# ML estimates (not first-principles results)

When SrTl<sub>4</sub>O<sub>6</sub>F<sub>2</sub> (P-1, no. 2) is calculated with ML-r²SCAN (remark: without LO-TO splitting), the top optical phonon is 560 cm⁻¹.
We ran ML-r2SCAN+rVV10 on Na<sub>2</sub>In<sub>2</sub>SeS<sub>3</sub> (C2, no. 5) (remark: without LO-TO splitting) and found that its top optical phonon is 320 cm⁻¹.
We ran ML-r²SCAN on K2SbAsW4O16 (R3) (remark: without LO-TO splitting) and found that its top optical phonon is 1005 cm⁻¹.
When Ba4YCuW2O12 (Cmmm) is calculated with ML-r²SCAN (remark: without LO-TO splitting), the top optical phonon is 833 cm⁻¹.